Ti6Ge (space group Cmcm, no. 63); ML-r2SCAN meta-GGA; resistivity ρ at 300 K: 139 micro-ohm cm
Ge(111) covered by EuSi2; ML-r²SCAN with HSE06 band edges (remark: this method failed a lab check); Schottky barrier height for electrons: 0.54 eV